Estimates for ideal, clean interfaces

ML-predicted r²SCAN+rVV10 run on film of HoTl(100) on CaMoO4(101) (remark: this method failed a lab check: work of separation) finished: work of separation = 2.12 J/m²
ML-predicted r²SCAN+rVV10 run on film of Al(110) on Ti3AlC(100) finished: work of separation = 2.73 J/m²